RbKAsH in Cmcm
functional: ML-r2SCAN+rVV10 shifted to the HSE06 gap
refractive index at long wavelengths: 2.02

BiScO₃ in Pnma
functional: ML-r2SCAN shifted to the HSE06 gap
refractive index at long wavelengths: 2.33

C₈In₁₀Cl₃AsTi in P1̄
functional: ML-r2SCAN+rVV10 shifted to the HSE06 gap
refractive index at long wavelengths: 3.05

Hg₃Zn₃Ge₃Se₂S₁₀ in Pca2₁
functional: ML-r2SCAN shifted to the HSE06 gap
refractive index at long wavelengths: 2.50

SrCaZnP2 in Cmc21
functional: ML-r2SCAN+rVV10 shifted to the HSE06 gap
refractive index at long wavelengths: 2.88

Sr2Ac2Y10BeN14 in C2/m
functional: ML-r2SCAN shifted to the HSE06 gap
refractive index at long wavelengths: 2.70

Nb₂Te₂PS₁₀ in P2₁2₁2
functional: ML-r2SCAN+rVV10 shifted to the HSE06 gap
refractive index at long wavelengths: 2.71

GaInPbH₆ in P3m1
functional: ML-r2SCAN shifted to the HSE06 gap
refractive index at long wavelengths: 2.42